Machine-learning estimates for real and hypothetical materials

According to ML-r2SCAN+rVV10, Nd8P4S3 [C2/m] has an absorption cross section per particle volume (C_abs/V) for a small sphere immersed in water, 400 to 700 nm of 14.2 μm²/μm³.

According to ML-r²SCAN, SrCaAu5Si2 [P4/mmm] has an absorption cross section per particle volume (C_abs/V) for a small sphere immersed in water, 400 to 700 nm of 22.3 μm²/μm³.

According to ML-r²SCAN, Y14ThIr14BrO50 [P3m1] has an absorption cross section per particle volume (C_abs/V) for a small sphere immersed in water, 400 to 700 nm of 3.21 μm²/μm³.

According to ML-r²SCAN, La7CuC2N2O3 [P4/mmm] has an absorption cross section per particle volume (C_abs/V) for a small sphere immersed in water, 400 to 700 nm of 19.5 μm²/μm³.

At the ML-r²SCAN level, Ta2N2RuCuZn2 [P-4m2] shows an absorption cross section per particle volume (C_abs/V) for a small sphere immersed in water, 400 to 700 nm of 14.0 μm²/μm³.

At the ML-r²SCAN level, Zn10Cu8RhAu [P4/mmm] shows an absorption cross section per particle volume (C_abs/V) for a small sphere immersed in water, 400 to 700 nm of 23.3 μm²/μm³.

At the ML-r²SCAN level, Fe2Sc2F7 [C2/m] shows an absorption cross section per particle volume (C_abs/V) for a small sphere immersed in water, 400 to 700 nm of 3.76 μm²/μm³.

According to ML-r²SCAN, ordered Al0.5In0.5Co2 [F-43m] has an absorption cross section per particle volume (C_abs/V) for a small sphere immersed in water, 400 to 700 nm of 18.0 μm²/μm³.

At the ML-r²SCAN level, SrTaSi2 [Cmcm] shows an absorption cross section per particle volume (C_abs/V) for a small sphere immersed in water, 400 to 700 nm of 14.2 μm²/μm³.

According to ML-r2SCAN+rVV10, Ga7Cu21GeSe3S29 [P1] has an absorption cross section per particle volume (C_abs/V) for a small sphere immersed in water, 400 to 700 nm of 6.13 μm²/μm³.

According to ML-r²SCAN, Ca3Au2Hf [P4/mmm] has an absorption cross section per particle volume (C_abs/V) for a small sphere immersed in water, 400 to 700 nm of 36.9 μm²/μm³.

At the ML-r²SCAN level, Ba2ScRh4Ga3 [P-4m2] shows an absorption cross section per particle volume (C_abs/V) for a small sphere immersed in water, 400 to 700 nm of 16.5 μm²/μm³.